Estimates for ideal, clean interfaces

Q: What does surrogate r2SCAN+rVV10 give for Fm-3m NaF(100) on R-3m CuAlO2(01-12)?
A: The work of separation is 0.49 J/m².

Task: estimate the surrogate r2SCAN+rVV10 result for TiO$_2$(100) [P4$_2$/mnm] on Ho$_2$O$_2$Se(01-11).
Answer: work of separation 0.89 J/m²

Q: What does surrogate r2SCAN+rVV10 give for a K(110) coating on TiSi$_2$(010) (C54 type) (remark: this method has passed no lab check, and failed one on pairs that react)?
A: The work of separation is 1.14 J/m².

Q: What does surrogate r2SCAN+rVV10 give for Nb$_2$C(100) on TiB$_2$(10-11)?
A: The work of separation is 3.43 J/m².

Q: What does surrogate r2SCAN+rVV10 give for TlInS$_2$(0001) on CrBr$_3$(0001)?
A: The work of separation is 0.22 J/m².

Task: estimate the surrogate r2SCAN+rVV10 result for Pbcn BiVO4(010) on I-42m NiSi3P4(102).
Answer: work of separation 0.78 J/m²

Task: estimate the surrogate r2SCAN+rVV10 result for MgAu(100) on Ir$_4$Si$_5$(10-1).
Answer: work of separation 2.5 J/m²

Q: What does surrogate r2SCAN+rVV10 give for P-3m1 ZrS2(0001) on P63mc AlN(0001)A?
A: The work of separation is 1.37 J/m².